Rough figures, taken from calculations and perturbed at random.

With approximate HSE06, the energy relative to the main interface site (in place of Si, in the second atomic layer of Si) for the Si0.5Ge0.5/Si(111) heterojunction with P on an interfacial Ge or Si site (1.95×10¹⁴ cm⁻²) (remark: the alloy is an ordered stand-in) is 0.05 eV.
Approximate HSE06 predicts the metastable transition level below conduction band (+2/+1) for a C dopant on an O site complexed with a P dopant on a Si site in alpha-quartz silicon dioxide (#154) to be about 7.26 eV.
Using approximate HSE06, we find that the energy relative to the main interface site (in place of N, in the interior of GaN) for Al0.25Ga0.75N on (0001) GaN with Se substitution for N at the interface (2.85×10¹⁴ cm⁻²) is about 0.0 eV.
For As diffusing interstitially in β-gallia (triply positive), we find the approximate HSE06 migration barrier (along [0 1 0]) to be 1.10 eV.
The approximate HSE06 value of the migration barrier (in all three dimensions) for Mg diffusing interstitially in bixbyite yttrium(III) oxide (doubly positive) is about 0.82 eV.
If you need the valence band offset (In0.5Al0.5P less In0.5Ga0.5P) for the interface between In0.5Al0.5P and the In0.5Ga0.5P(001) substrate, approximate HSE06 gives about -0.41 eV.
In this work, the hole barrier from the lower sheet into the upper for 1L-GaGeTe/1L-HfSeS (remark: this method failed a lab check: barrier for holes) at the approximate r²SCAN+rVV10 with HSE06 band edges level is about -1.17 eV.
At the approximate r2SCAN level, the segregation energy at the deepest site for the W host with Os solute at T = 750 K is -1.7 eV.
For reference, the approximate r2SCAN migration barrier (along [0 0 1]) for Mn diffusing interstitially in zircon-type hafnium orthosilicate (triply positive, unpaired electrons: 4) is 0.95 eV.
The value we adopt for the approximate r2SCAN transition level above valence band (0/-2) of a vacancy of Hf next to a vacancy of O in monoclinic HfO2 (P21/c) (remark: the host may rearrange around v_Hf–v_O(0)) is about 0.55 eV.
In approximate r²SCAN with HSE06 band edges, the hole barrier associated with Ta5B6 on AlN(10-10) (remark: this method failed its lab check) is about 3.29 eV.
Property: conduction offset (film less substrate); system: the orthorhombic SrH2(011)/zinc-blende ZnTe(110) interface; approximate r²SCAN+rVV10 with HSE06 band edges value: about 1.1 eV.
With exchange and correlation described by approximate HSE06, the binding energy (positive if they attract) (between neutral defects) for P on Si's site next to Si on N's site in β-Si3N4 (P63/m) (remark: P_Si–Si_N(0) can rearrange into a lower defect; P_Si–Si_N can rearrange into a lower defect) is about 4.8 eV.
For the binding energy (positive if they attract) (between neutral defects) for B on Si's site next to interstitial Si in diamond cubic Si (Fd-3m), the approximate HSE06 value is 1.33 eV.
The approximate HSE06 result for the binding energy (positive if they attract) (between neutral defects) of Mg on Si's site next to interstitial H in α-quartz SiO2 (P3221) (remark: the host may rearrange around Mg_Si(0)) is about 5.91 eV.
